formula	symmetry	system	theory	remark	result
tetragonal Pt$_2$Ag$_5$As$_3$ (105)	P4/mmm	-	ML-DFT (r2SCAN)	-	WF 4.68 eV
orthorhombic KYP$_2$Se$_6$	P2$_1$2$_1$2$_1$	-	ML-r2SCAN+rVV10	-	shear elastic modulus 10.9 GPa
trigonal SrAg$_2$(CO$_3$)$_2$	P$\bar{3}$	-	ML-r2SCAN+rVV10	-	electron effective mass 0.65 m_e
Ta (110)/Mg-terminated MgB$_2$ (0001)	-	-	ML-r2SCAN+rVV10	this method failed a lab check	W$_{sep}$ 3.21 J/m^2
trigonal Cu$_2$MgSe$_2$	P$\bar{3}$m1	Nb incorporated on the Cu sublattice (NbCu), at the chemical potential limit most favorable to the defect	ML-r2SCAN with HSE06 band edges	further charges may be stable	E$_{form}$ (E$_F$ at midgap) 3.51 eV
La3Nd2Po3PdPb	Pmn21	-	ML-DFT (r2SCAN)	-	plasma energy 2.09 eV
LaOF	Pnma	(010) surface	ML-r2SCAN+rVV10	-	surface energy σ 0.98 J/m^2
Ag (110)/1L-MoSe$_2$ contact	-	-	ML-r2SCAN+rVV10 with HSE06 band edges	this method failed a lab check	φ$_{Bn}$ 0.44 eV